Machine-learning estimates, not calculations

compound  functional  remark  result
orthorhombic InGaN2(100) [wurtzite (11-20)] with a hexagonal AlB2(10-12) overlayer  surrogate r2SCAN+rVV10  this method failed a lab check: work of separation  work of separation per unit area 1.9 J/m²
orthorhombic Cu2GeTe3(010) with a tetragonal Nb5Se4(100) overlayer  surrogate r2SCAN+rVV10  -  work of separation per unit area 0.4 J/m²
TiAl(101)/Sn-terminated orthorhombic perovskite-structured CaSnO3(010) stack  surrogate r2SCAN+rVV10  this method failed a lab check: a work of adhesion's change between two substrates  interface separation energy 3.6 J/m²
cubic TmAu(111) with a hexagonal LaGa2(0001) overlayer  surrogate r2SCAN+rVV10  -  work of separation per unit area 2.4 J/m²
R-3m MoB2(10-14) on Fm-3m LaSe(100)  surrogate r2SCAN+rVV10  -  work of separation per unit area 2 J/m²
rock-salt PaAs(100) with a cubic TaN(100) overlayer  surrogate r2SCAN+rVV10  -  work of separation per unit area 1.8 J/m²
Pbam Ti9Se2(010) on Pna21 MgGeN2(100)  surrogate r2SCAN+rVV10  this method failed a lab check: work of separation  work of separation per unit area 2.2 J/m²
cubic InP(111)B with a rhombohedral KYS2(0001) overlayer  surrogate r2SCAN+rVV10  -  work of separation per unit area 0.6 J/m²
Mg(0001)/Co2Si-structured Ni2Si(100) stack  surrogate r2SCAN+rVV10  this method has passed no lab check, and failed one on pairs that react  interface separation energy 2.5 J/m²
hexagonal Ti5Si3(0001) with a cubic AuZn(111) overlayer  surrogate r2SCAN+rVV10  -  work of separation per unit area 3.7 J/m²
half-Heusler NdPdBi(110) with a tetragonal PdHg(101) overlayer  surrogate r2SCAN+rVV10  this method failed a lab check: work of separation  work of separation per unit area 1.8 J/m²
Fddd TiSi2(010) on P4/mmm PdHg(110)  surrogate r2SCAN+rVV10  -  work of separation per unit area 2.3 J/m²
P-43m Cu3NbSe4(110) on P63/mmc MoS2(0001)  surrogate r2SCAN+rVV10  -  work of separation per unit area 0.4 J/m²
cubic ScAl3(100) with a cubic VN(100) overlayer  surrogate r2SCAN+rVV10  -  work of separation per unit area 2.5 J/m²
P6/mmm AlB2(0001) on P63mc AlN(0001)A  surrogate r2SCAN+rVV10  this method failed a lab check: work of separation  work of separation per unit area 3.6 J/m²
cubic ZrO2(110) with a perovskite SrBiO3(010) overlayer  surrogate r2SCAN+rVV10  -  work of separation per unit area 1.9 J/m²
Im-3m Nb(100) on R32 Ni3Se2(10-11)  surrogate r2SCAN+rVV10  -  work of separation per unit area 3.3 J/m²
La(001)/TaN-terminated ε-Fe2N-structured Ta2N(10−11) stack  surrogate r2SCAN+rVV10  this method has passed no lab check, and failed one on pairs that react  interface separation energy 2.5 J/m²
hexagonal CdS(11-20) with a hexagonal VP(10-10) overlayer  surrogate r2SCAN+rVV10  this method failed a lab check: work of separation  work of separation per unit area 0.6 J/m²
tetragonal CuInSe2(110) with a hexagonal Re(0001) overlayer  surrogate r2SCAN+rVV10  this method failed a lab check: work of separation  work of separation per unit area 2 J/m²
cubic AlP(100) with a L12 CuAu3(100) overlayer  surrogate r2SCAN+rVV10  this method failed a lab check: work of separation  work of separation per unit area 2.5 J/m²
cubic MgAu(110) with a trigonal Ta2C(01-11) overlayer  surrogate r2SCAN+rVV10  -  work of separation per unit area 2.4 J/m²
tetragonal CuAlS2(110) with a rhombohedral LaCuO3(11-20) overlayer  surrogate r2SCAN+rVV10  this method failed a lab check: work of separation  work of separation per unit area 1.9 J/m²
P-3m1 Sb2Te(0001) on F-43m InP(111)B  surrogate r2SCAN+rVV10  this method failed a lab check: work of separation  work of separation per unit area 0.4 J/m²